Machine-learning estimates for materials that may not exist (not calculations):

Sr2CaAs2 (P-3m1); ML-r2SCAN+rVV10; 12 component of the elastic stiffness tensor in Voigt notation 32 GPa
tetragonal Pd4CuAu (#123); ML-r²SCAN; 12 component of the elastic stiffness tensor in Voigt notation 119 GPa
triclinic RaZr6O13 (#2); ML-r²SCAN; 12 component of the elastic stiffness tensor in Voigt notation 103 GPa
K6MnTe4 (P63mc); ML-r2SCAN+rVV10 and HSE06; 12 component of the elastic stiffness tensor in Voigt notation 15 GPa
Mn5TlAs4Se11S2 (P21); ML-r2SCAN+rVV10; 12 component of the elastic stiffness tensor in Voigt notation 19 GPa
triclinic Ba3Au4Ca5 (#2); ML-r²SCAN; 12 component of the elastic stiffness tensor in Voigt notation 21 GPa
orthorhombic Mn5NiPt6 (#71); ML-r²SCAN; 12 component of the elastic stiffness tensor in Voigt notation 150 GPa
monoclinic Al2GaCo (#13); ML-r²SCAN; 12 component of the elastic stiffness tensor in Voigt notation 71 GPa
YPt3Al5 (Pnma); ML-r²SCAN; 12 component of the elastic stiffness tensor in Voigt notation 106 GPa
rhombohedral MgAl2HfN4 (#166); ML-r²SCAN; 12 component of the elastic stiffness tensor in Voigt notation 123 GPa
tetragonal Y2CoAgC (#123); ML-r²SCAN; 12 component of the elastic stiffness tensor in Voigt notation 39 GPa
tetragonal Al2BiP (#122); ML-r2SCAN+rVV10; 12 component of the elastic stiffness tensor in Voigt notation 51 GPa